Surrogate-model predictions

Within ML-predicted HSE06, the C–Ta complex (C_i–Ta_Hf) in m-hafnium(IV) oxide (remark: shallow levels aren't counted) is found to have a transition level above valence band (+1/-1) of 3.22 eV.